According to ML-r2SCAN with hybrid band edges, a-Nb0.8Hf0.2O2.5 deposited on GaSb (remark: a learned potential made the glass; this method failed a lab check) has a CBM of Nb0.8Hf0.2O2.5 relative to GaSb of 0.86 eV.
At the ML-DFT (r2SCAN) level, LiMo2O3 (I-4m2) shows an estimated bandgap energy of 0.00 eV.